| Compound | Method | Interface dipole [eV] |
|---|---|---|
| ScAuSn(100) [F-43m]/CaMg2Bi2(0001) [P-3m1] stack | ML-r2SCAN+rVV10 | 0.8 |
| AlGaN2(010) [Pmc21] [wurtzite (10-10)]/Sc4C3(100) [I-43d] stack | ML-r2SCAN+rVV10 | 1.4 |
| Fm-3m Pt(111) on I-42m NiSi3P4(102) | ML-r2SCAN+rVV10 | 0.8 |
| Cr3C(010) [Pnma]/silicon(110) [Fd-3m] stack | ML-r2SCAN+rVV10 | -0.3 |